Machine-learning estimates, not calculations

Crystal  Symmetry  System  Method  Result
monoclinic HfO₂  #14  Sn-C pair (Sn_Hf–Cᵢ)  estimated HSE06  E_bind (isolated defects minus complex) for (Sn_Hf-Cᵢ)⁴⁺ from Sn_Hf⁰ + Cᵢ⁴⁺ 0.13 eV
4H-SiC  -  Ge-Mn pair (Ge_C–Mnᵢ)  surrogate HSE06  E_bind (isolated defects minus complex) for (Ge_C-Mnᵢ)²⁺ from Ge_C⁰ + Mnᵢ²⁺ 0.42 eV